All values below are estimates from a machine-learned model of what the named method would give, not calculations or measurements. Some random noise has been added.

Within the ML-predicted r2SCAN approximation, the relaxed work of separation (impurity left on the energetically preferred surface) for an interface holding a sheet density of 1.1e15 H atoms per cm² between Bi(0001) and W-ended tungsten carbide-type WC(0001) (remark: not checked against measurements) takes the value about 0.48 J/m².
Using ML-predicted r2SCAN+rVV10, we find that the film-substrate work of separation (including relaxation, with the impurity remaining on the surface where it is more stable) for an interface holding 0.69 ML of S between RuAl(110) and β-gallia-type Al2O3(100) (remark: this method failed a lab check: a work of adhesion's change between two substrates) is about 0.3 J/m2.
In ML-predicted r2SCAN, the work of adhesion (energy per area to part the interface into relaxed surfaces, leaving the impurity where the energy is lower) associated with the Ag(001)/Al2O3(0001) (corundum structure) junction incorporating H impurities at 5.1e14 cm⁻² (remark: not checked against measurements) is 0.3 J/m2.
In the case of the Zn_i defect at the plane of contact between Sc (hcp) and Ge(111) (remark: an idealized interface), the bulk-to-interface segregation energy from ML-predicted r2SCAN is -3.6 eV.
The ML-predicted r2SCAN+rVV10 functional places the work of separation for Cd(0001) on CoSi(110) (FeSi structure) with 11.1 atoms of Ti per square nanometre trapped beneath the film (remark: this method has passed no lab check, and failed one on pairs that react) at 2.15 J/m².
Within the ML-predicted HSE06 approximation, the binding energy (drop in energy from two distant neutral defects to one neutral pair) for a single Na interstitial in the first coordination shell of an extra Na atom between lattice sites in 3C-SiC takes the value about 1.6 eV.
We report the ML-predicted HSE06 pairwise binding energy for the nearest-neighbour configuration of an adsorbed Hf atom and P on the Mo sublattice in monolayer MoSe2 (remark: all defects neutral) as about 4.0 eV.
Note on the Cd(0001)/tetragonal zirconia-type ZrO2(101) stack with 4.4 Mn atoms per square nanometre between the layers (remark: this method failed a lab check: a work of adhesion's change between two substrates): work of separation after relaxation with ML-predicted r2SCAN+rVV10 is about 0.8 J/m².
